| Formula | Theory | Remark | n-type Schottky barrier [eV] |
|---|---|---|---|
| TmIn₃(110) (Pm3̄m)/Ta₂O₅(110) (C2/c) contact | ML-r²SCAN+rVV10 with HSE06 band edges | this method failed a lab check; 4f levels left out | 0.41 |
| FeAl₃Si₂(110) (Pbcn)/Bi₂Te₃(0001) (R3̄m) contact | ML-r²SCAN+rVV10 with HSE06 band edges | this method failed a lab check | -0.67 |
| TaO₂(100) (P4₂/mnm)/Bi₁₂SiO₂₀(100) (I23) contact | ML-r²SCAN+rVV10 with HSE06 band edges | this method failed a lab check | 0.31 |
| FeAl₃Si₂(001) (Pbcn)/AlN(101̄0) (P6₃mc) contact, lattice match 2 | ML-r²SCAN+rVV10 with HSE06 band edges | this method failed a lab check | 2.44 |
| P4/mmm Sr2Nb5O9(001) on Pmc21 AlGaN2(110) [wurtzite (10-10)], fit 2 | ML-r²SCAN+rVV10 with HSE06 band edges | this method failed a lab check | 1.55 |
| Pm-3m ThTe(100) on P63mc ZnS(10-10) [4H polytype] | ML-r²SCAN+rVV10 with HSE06 band edges | this method failed a lab check | 0.91 |
| ZrTe₃(001) (P2₁/m)/InSe(0001) (R3m) contact, lattice match 2 | ML-r²SCAN+rVV10 with HSE06 band edges | this method failed a lab check | 0.46 |
| TaN(101̄1) (P6̄2m)/ZnF₂(110) (P4₂/mnm) contact | ML-r²SCAN+rVV10 with HSE06 band edges | this method failed a lab check | 0.95 |
| Cmcm NbB(010) on Fm-3m PbS(100) | ML-r²SCAN+rVV10 with HSE06 band edges | this method failed a lab check | 0.00 |
| Au(111) (Fm3̄m)/SrMg₂Sb₂(101̄1) (P3̄m1) contact | ML-r²SCAN+rVV10 with HSE06 band edges | this method failed a lab check | 0.79 |
| PtCoO₂(112̄0) (R3̄m)/MgSb₂O₆(100) (P4₂/mnm) contact | ML-r²SCAN+rVV10 with HSE06 band edges | this method failed a lab check | 0.56 |
| Au(110) (Fm3̄m)/Cu₃NbS₄(110) (P4̄3m) contact | ML-r²SCAN+rVV10 with HSE06 band edges | this method failed a lab check | 1.29 |
| DyH₂(111) (Fm3̄m)/SrTiO₃(100) (Pm3̄m) contact | ML-r²SCAN+rVV10 with HSE06 band edges | this method failed a lab check; 4f levels left out | 0.08 |
| Al(111) (Fm3̄m)/As₂S₃(010) (P2₁/c) contact | ML-r²SCAN+rVV10 with HSE06 band edges | this method failed a lab check | 1.18 |
| PdCoO₂(0001) (R3̄m)/GaSb(100) (F4̄3m) contact | ML-r²SCAN+rVV10 with HSE06 band edges | this method failed a lab check | 0.52 |
| Co(0001) (P6₃/mmc)/BaMoO₄(001) (I4₁/a) contact | ML-r²SCAN+rVV10 with HSE06 band edges | this method failed a lab check | 1.08 |
| V(110) (Im3̄m)/CaH₂(001) (Pnma) contact | ML-r²SCAN+rVV10 with HSE06 band edges | this method failed a lab check | 0.70 |
| IrSi(101) (Pnma)/CaAgAs(0001) (P6̄2m) contact, lattice match 2 | ML-r²SCAN+rVV10 with HSE06 band edges | this method failed a lab check | 0.27 |
| MnPt(001) (P4/mmm)/BaTiO₃(110) (P4mm) contact | ML-r²SCAN+rVV10 with HSE06 band edges | this method failed a lab check | 0.07 |
| Fm-3m Ir(111) on P-31m CdAs2O6(10-12) | ML-r²SCAN+rVV10 with HSE06 band edges | this method failed a lab check | 0.92 |
| Pm-3m Cu3Au(111) on Pnma Sr2Si(100) | ML-r²SCAN+rVV10 with HSE06 band edges | this method failed a lab check | 0.32 |
| NdGa₂(101̄1) (P6/mmm)/ZrS₂(0001) (P3̄m1) contact | ML-r²SCAN+rVV10 with HSE06 band edges | this method failed a lab check; 4f levels left out | 0.24 |
| TaB₂(0001) (P6/mmm)/HfS₂(0001) (P3̄m1) contact | ML-r²SCAN+rVV10 with HSE06 band edges | this method failed a lab check | 0.22 |
| NiSi₂(111) (Fm3̄m)/BAs(111)B (F4̄3m) contact | ML-r²SCAN+rVV10 with HSE06 band edges | this method failed a lab check | 1.47 |
| ScAs(100) (Fm3̄m)/Al₅C₃N(0001) (P6₃/mmc) contact | ML-r²SCAN+rVV10 with HSE06 band edges | this method failed a lab check | 1.18 |
| YRh₂(110) (Fd3̄m)/Ba₂ZnSb₂(010) (Ibam) contact | ML-r²SCAN+rVV10 with HSE06 band edges | this method failed a lab check | 0.24 |
| Cu(110) (Fm3̄m)/YTaO₄(001) (P2/c) contact, lattice match 4 | ML-r²SCAN+rVV10 with HSE06 band edges | this method failed a lab check | 0.96 |
| RuAl(110) (Pm3̄m)/ZnAl₂S₄(110) (Fd3̄m) contact | ML-r²SCAN+rVV10 with HSE06 band edges | this method failed a lab check | 1.04 |
| FePt(001) (P4/mmm)/LaCuO₂(011̄2) (R3̄m) contact, lattice match 2 | ML-r²SCAN+rVV10 with HSE06 band edges | this method failed a lab check | 1.31 |
| NbIr(100) (P4/mmm)/PbZrO₃(001) (Pbam) contact | ML-r²SCAN+rVV10 with HSE06 band edges | this method failed a lab check | 0.43 |
| Pnma Ni3B(001) on P21/c Mg3P2O8(011) | ML-r²SCAN+rVV10 with HSE06 band edges | this method failed a lab check | 2.96 |
| Ru(101̄0) (P6₃/mmc)/MgB₄(001) (Pnma) contact | ML-r²SCAN+rVV10 with HSE06 band edges | this method failed a lab check | 0.91 |